Estimated by a model fitted to DFT

At the ML-DFT (r2SCAN) level, Ti migration by the interstitial mechanism in InGaZnO4 in P2/m (ordered crystalline, charge +2) shows a migration barrier of 1.08 eV.

According to estimated DFT (r2SCAN), diffusion of interstitial sulfur in ZrO2 in No. 14 (monoclinic, net charge 0) has a migration barrier of 1.88 eV.

At the ML-estimated hybrid DFT (HSE06) level, P migration by the vacancy mechanism in SrTiO3 in I4/mcm (tetragonal, on O's site, paired with a vacancy of O, charge +1) shows a migration barrier of 1.26 eV.

At the estimated hybrid DFT (HSE06) level, Cr migration by the interstitial mechanism in WS2 in P63/mmc (bulk 2H, charge +1) shows a migration barrier of 1 eV.

At the ML-hybrid DFT (HSE06) level, diffusion of interstitial gold in Al2O3 in No. 167 (corundum, doubly positive) shows a migration barrier of 1.92 eV.

According to ML-DFT (r2SCAN), diffusion of interstitial iron in Sc2O3 in No. 206 (bixbyite, net charge 0) has a migration barrier of 0.91 eV.

At the ML-predicted DFT (r2SCAN) level, diffusion of interstitial silver in C in No. 227 (diamond-cubic, net charge 0) shows a migration barrier of 1.76 eV.

At the ML-predicted DFT (r2SCAN) level, diffusion of interstitial sulfur in YF3 in No. 62 (orthorhombic, doubly positive) shows a migration barrier of 1.26 eV.

According to estimated DFT (r2SCAN), Cl migration by the vacancy mechanism in Y3Al5O12 in Ia-3d (garnet, on O's site, paired with a vacancy of O, charge +1) has a migration barrier of 3.61 eV.

At the ML-predicted DFT (r2SCAN) level, diffusion of nitrogen-site chlorine via nitrogen vacancies in GaN (singly positive) shows a migration barrier of 4.26 eV.

According to estimated DFT (r2SCAN), diffusion of interstitial selenium in AlAs (doubly positive) has a migration barrier of 1.41 eV.

At the estimated DFT (r2SCAN) level, diffusion of tantalum-site calcium via tantalum vacancies in Ta in No. 229 (bcc) shows a migration barrier of 1.03 eV.

According to ML-predicted DFT (r2SCAN), diffusion of interstitial platinum in BeO in No. 186 (wurtzite, net charge 0) has a migration barrier of 0.99 eV.

At the estimated DFT (r2SCAN) level, diffusion of phosphorus-site fluorine via phosphorus vacancies in GaP (triply positive) shows a migration barrier of 2.44 eV.

At the ML-estimated DFT (r2SCAN) level, diffusion of interstitial silicon in BAs in No. 216 (zinc-blende, doubly negative) shows a migration barrier of 1.55 eV.

At the ML-estimated hybrid DFT (HSE06) level, diffusion of interstitial germanium in Ga2O3 in No. 12 (β-phase, net charge 0) shows a migration barrier of 0.57 eV.

At the estimated DFT (r2SCAN) level, Au migration by the interstitial mechanism in HfZrO4 in Pc (ordered ferroelectric, charge +1) shows a migration barrier of 1.25 eV.

At the surrogate DFT (r2SCAN) level, diffusion of gallium-site tantalum via gallium vacancies in GaSb (doubly negative) shows a migration barrier of 1.88 eV.

According to estimated DFT (r2SCAN), diffusion of carbon-site cobalt via carbon vacancies in SiC in No. 186 (4H, doubly positive) has a migration barrier of 5 eV.

At the ML-DFT (r2SCAN) level, In migration by the vacancy mechanism in TaN in P-6m2 (WC-type, on N's site, paired with a vacancy of N) shows a migration barrier of 5.09 eV.

According to estimated hybrid DFT (HSE06), Au migration by the interstitial mechanism in La2O3 in P-3m1 (hexagonal, charge +3) has a migration barrier of 1.48 eV.

According to ML-predicted hybrid DFT (HSE06), diffusion of interstitial nitrogen in CdTe (doubly negative) has a migration barrier of 1.08 eV.

According to ML-predicted DFT (r2SCAN), diffusion of hafnium-site lutetium via hafnium vacancies in HfO2 in No. 29 (polar orthorhombic, net charge -5) has a migration barrier of 2.91 eV.

At the ML-predicted DFT (r2SCAN) level, diffusion of interstitial boron in ZnO (singly positive) shows a migration barrier of 1.09 eV.

At the surrogate hybrid DFT (HSE06) level, diffusion of interstitial titanium in Si2N2O in No. 36 (orthorhombic, net charge 0) shows a migration barrier of 0.72 eV.

At the ML-predicted hybrid DFT (HSE06) level, Au migration by the interstitial mechanism in YOF in R-3m (rhombohedral, charge +2) shows a migration barrier of 1.66 eV.

At the ML-DFT (r2SCAN) level, diffusion of interstitial carbon in SiO2 in No. 154 (α-quartz, doubly negative) shows a migration barrier of 2.08 eV.

At the ML-DFT (r2SCAN) level, P migration by the vacancy mechanism in TiN in Fm-3m (rock-salt, on Ti's site, paired with a vacancy of Ti) shows a migration barrier of 3.72 eV.

According to estimated hybrid DFT (HSE06), diffusion of interstitial aluminum in HfSiO4 in No. 141 (zircon-type, singly negative) has a migration barrier of 1.12 eV.

According to ML-predicted DFT (r2SCAN), Ga migration by the interstitial mechanism in Y2O3 in Ia-3 (bixbyite, charge -1) has a migration barrier of 0.94 eV.

At the ML-predicted hybrid DFT (HSE06) level, diffusion of interstitial tantalum in ZrSiO4 in No. 141 (zircon-type, net charge +5) shows a migration barrier of 1.12 eV.

According to ML-estimated hybrid DFT (HSE06), diffusion of interstitial molybdenum in InP (triply positive) has a migration barrier of 1.75 eV.